Values estimated by a neural network for materials that may not exist (not calculations).

1. Ca$_2$ZnO$_3$ [#62], Dy on the Ca site: ML-hybrid DFT (HSE06) (remark: further charges may be stable; 4f levels left out) (+/0) thermodynamic transition level above the valence band edge 4.5 eV
2. InSb$_2$S$_4$Cl [#12], Cl antisite on the S site: ML-hybrid DFT (HSE06) (remark: further charges may be stable) (+/0) thermodynamic transition level above the valence band edge 2.1 eV